La2(CN2)3 (R-3c, No. 167)
functional: ML-r²SCAN
mean electron effective mass: 2.11 electron masses

Sr2MgBiAs (Cmc21, No. 36)
functional: ML-r²SCAN+rVV10
mean electron effective mass: 0.254 electron masses